* Cu2SeF (Imma): ML-r2SCAN longitudinal sound speed 3.67 km/s
* BaPt6Ga4 (P-6m2): ML-r2SCAN longitudinal sound speed 3.96 km/s
* Sc3Ag2SnPt6 (Fm-3m): ML-r2SCAN longitudinal sound speed 3.94 km/s
* LaZr3UTiZnO7 (P312): ML-r2SCAN longitudinal sound speed 5.92 km/s
* Na3As6N11 (P21/m): ML-r2SCAN longitudinal sound speed 5.20 km/s
* Sc3Ga3WO12 (Pnma): ML-r2SCAN longitudinal sound speed 7.33 km/s
* W5B4C3 (P-6m2): ML-r2SCAN longitudinal sound speed 7.17 km/s
* KZn7Pd7VF48 (P1): ML-r2SCAN longitudinal sound speed 3.86 km/s
* TiCu4Au (P4/mbm): ML-r2SCAN longitudinal sound speed 4.75 km/s
* MgAl2Ge2O8 (P-1): ML-r2SCAN+rVV10 longitudinal sound speed 6.80 km/s
* Sc3CuSi3 (C2/m): ML-r2SCAN longitudinal sound speed 7.36 km/s
* Y4SnTe2Se (P2/m): ML-r2SCAN+rVV10 longitudinal sound speed 4.46 km/s
* V3Mn2Rh (P4/mmm): ML-r2SCAN longitudinal sound speed 5.47 km/s
* CsTh2(AsO4)3 (C2/c): ML-r2SCAN longitudinal sound speed 4.72 km/s
* Zr3Ti2Mn3 (R3m): ML-r2SCAN longitudinal sound speed 4.76 km/s
* SrCu3Zn4O12 (Im-3): ML-r2SCAN+U longitudinal sound speed 6.61 km/s
* Zr4Al2GaPd (Cmce): ML-r2SCAN longitudinal sound speed 5.31 km/s
* Na6Ca4(O2)(SO4)6 (P3): ML-r2SCAN longitudinal sound speed 5.40 km/s
* Ta2WAlY8 (P6/mmm): ML-r2SCAN longitudinal sound speed 4.08 km/s
* La6Sb3NP2 (C2/m): ML-r2SCAN+rVV10 longitudinal sound speed 4.32 km/s
* Pt4Bi3Sb5 (P-1): ML-r2SCAN longitudinal sound speed 3.85 km/s
* Ni2LaP (Cmcm): ML-r2SCAN longitudinal sound speed 5.01 km/s
* YIn5Ga (Pmma): ML-r2SCAN longitudinal sound speed 3.22 km/s
* KBa16SrZn2Au4 (P2/m): ML-r2SCAN longitudinal sound speed 2.12 km/s